In place of calculations or measurements, all entries below give a machine-learned model's estimate of what the named method would yield. Some random noise has been added.

Note that the surrogate HSE incremental interstitial binding energy for one sulfur atom in an interstitial position added to a complex of one vacancy and three S on adjoining lattice sites in diamond-cubic Ge (Fd-3m) (remark: all defects neutral) is 1.8 eV.
Turning to a monovacancy with two Se and two As substituted in its first shell in diamond-cubic Ge (Fd-3m), the surrogate HSE total binding energy (energy released on assembling the neutral cluster from isolated neutral defects) amounts to about 7.34 eV.
System: the first-neighbour pair formed by an adsorbed carbon atom and silicon substituting for W in WSe2 monolayer; functional: surrogate HSE; defect-pair binding energy (all species neutral, positive for attraction): 2.22 eV.
Surrogate r²SCAN predicts the relaxed separation work (lower of the values for leaving the impurity on the film or on the substrate) for a layer of Ag(111) on a substrate of Nb2O5(111) (B-type pentoxide type) with boron at 7.9 atoms per nm² sandwiched between them (remark: not checked against measurements) to be 0.7 J m⁻².
Checked the surrogate HSE neutral-pair binding energy for a defect pair in WSe2 monolayer with an added oxygen atom on top of the layer next to an extra hafnium atom on the monolayer and got about 2.96 eV.
Surrogate r²SCAN predicts the segregation energy per atom (most stable interface position minus a position inside the semiconductor) for a substitutional phosphorus atom in the interfacial region of Ta2B/Si(001) (remark: an idealized interface) to be -0.5 eV.
The surrogate r²SCAN number for the dopant segregation energy (best interface site relative to the semiconductor interior, negative if the interface is preferred) of TaC on Ge(110) with a single phosphorus atom replacing Ge at the interface (remark: an idealized interface) is -1.2 eV.
The surrogate HSE data give the binding energy for neutral defects (positive = bound) for a substitutional Br impurity at the O site next to a substitutional Mg impurity at the La site (Br_O–Mg_La) in A-La2O3 as 4.3 eV.
For the relaxed adhesion energy (work per area to split the interface, minimized over which surface keeps the impurity) for Ni(001) on HfO2(001) (baddeleyite structure) with titanium at 5.7 atoms per nm² trapped beneath the film (remark: not checked against measurements), the surrogate r²SCAN value is about 1.6 J m⁻².
The segregation energy per atom (most stable interface position minus a position inside the semiconductor) obtained with surrogate r²SCAN for titanium at an interstitial site where TaCr2 (relaxed from COD 1527318) meets Si(111) (remark: an idealized interface) is about -2.54 eV.
What does surrogate HSE give for the pairing energy for neutral pair from neutral constituents (> 0 is attractive) of a pair made of O in an interstitial position and H at the Si position in zincblende SiGe (F-43m, cubic, compositionally ordered alloy)? 1.6 eV.
Evaluating the binding energy Eb for neutral defects (energy cost of separating the pair) for C on Mg's site next to interstitial H in MgO (Fm-3m) with surrogate HSE gives about 4.1 eV.
We consider the Ag(111)/WB(112) (α-MoB type) interface after the addition of boron at 0.94 monolayer coverage (remark: this method has passed no lab check, and failed one on pairs that react), for which the surrogate r2SCAN+rVV10 relaxed film-substrate work of separation is 1.80 J m⁻².
Going by surrogate HSE, the pairing energy (neutral pair from neutral constituents, isolated defects minus complex) for a Zn interstitial defect paired with a F-for-O substitution in monoclinic ZrO₂ (P2₁/c) should be 0.1 eV.
In surrogate r²SCAN, the energy of segregation (dopant at the optimal interface site minus dopant in the semiconductor) associated with phosphorus on a host lattice site at the interface that Si(001) forms with Ta2Si (remark: an idealized interface) is -1.1 eV.
The surrogate HSE value of the E_bind (neutral pair from neutral constituents, positive = bound) for substitutional As neighboring substitutional vanadium in cubic diamond (C) is 1.7 eV.
